These calculated values have been blurred a little, so none is exact.

This section concerns Al on Ge's site next to interstitial H in rutile GeO2 (P42/mnm), whose binding energy (positive if they attract) (between neutral defects) in approximate HSE06 is 4.30 eV.
Q: What is the approximate HSE06 metastable transition level above valence band (-1/-2) for a zinc divacancy (V_Zn–V_Zn) in zinc-blende ZnTe (remark: v_Zn–v_Zn can rearrange into a lower defect)? A: about 0.46 eV.
For the vacancy-Ca pair (V_Al–Ca_Al) in α-aluminum oxide (No. 167) (remark: Ca_Al–v_Al(+1) can rearrange into a lower defect; a lower state of Ca_Al–v_Al(+1) may be missing; Ca_Al–v_Al(0) can rearrange into a lower defect; Ca_Al–v_Al can rearrange into a lower defect), the approximate r2SCAN transition level above valence band (+1/0) is 0.4 eV.
This section concerns the N-N pair (N_O–N_O) in theta-aluminum oxide (No. 12), whose transition level above valence band (0/-2) in approximate PBE0 is 4.61 eV.
